Machine-learning estimates, not calculations

Within ML-predicted HSE06, substitutional Fe on the Hf sublattice next to Li substituting for Hf in HfO2 in Pca21 (remark: shallow levels aren't counted) is found to have a ε(-2/-3) referenced to the valence band edge of 1.95 eV.